Estimated by a model fitted to DFT

ML-HSE06 run on 4H-SiC (space group P63mc), Mg substituting for Si and a single B atom replacing Si side by side (remark: shallow levels aren't counted) finished: +1/0 level below the conduction band minimum = 3.01 eV
ML-predicted r2SCAN run on HfO2 (space group Pca21), migration of interstitial N, polar orthorhombic, charge +3 finished: long-range migration barrier = 0.94 eV
ML-predicted HSE06 run on α-Al2O3, Lu in place of one Al atom paired with a Zn atom occupying an Al site finished: binding energy of the 0 complex = 0.28 eV